Surrogate-model predictions

## SiC [P63mc], interstitial As diffusion, 4H, charge +1
ML-HSE06 results
migration barrier: 2.47 eV